Estimates, from a fitted model

# ML-estimated highest phonon frequency [cm⁻¹]; ML-estimated volume modulus [gigapascals]; ML-estimated volume per atom [Å³ per atom]; ML-estimated shear modulus [GPa]; ML-estimated enthalpy of formation ΔH_f [eV atom⁻¹]
rubidium oxide (Rb3O) | 219, 8.6, 49.5, 2.49, -0.85
potassium manganese ruthenium fluoride (K5MnRu2F15) | 610, 36.0, 15.07, 17.2, -2.66
chromium cobalt sulfide (CrCoS3) | 387, 67, 15.91, 44.7, -0.72
C3 O10 Rb2 Sm2 | 1414, 57, 14.31, 26.6, -2.48
potassium ruthenium rhodium chloride (K2Ru0.96Rh0.04Cl6) | 350, 16.5, 25.8, 7.5, -1.47
Si2CuS2O6F6 | 1310, 23.9, 13.00, 17.9, -2.23
potassium sodium fluoride (KNaF3) | 408, 29.5, 15.39, 11.1, -2.50
Pt0.1Cd2.9P2 | 316, 66, 22.8, 25.1, -0.22
magnesium iron molybdenum oxide (Mg2FeMoO6) | 789, 136, 10.63, 57, -2.36
LiPCO | 1796, 21.2, 15.63, 10.8, -0.93
Bi1.7Sb0.3Te3 | 142, 36.9, 33.4, 19.2, -0.15
lithium zinc arsenide (Li4ZnAs2) | 417, 36.8, 17.44, 28.1, -0.69
niobium palladium oxide (Nb4Pd3O16) | 830, 153, 11.91, 66, -1.92
sodium silver aluminum carbide (NaAg0.94Al0.06C2) | 1953, 32.2, 18.84, 17.1, 0.33
Li2Ca(SO4)2 | 1199, 46.2, 12.16, 24.9, -2.28
thulium iodide (TmI6) | 204, 9.1, 44.3, 5.1, -0.84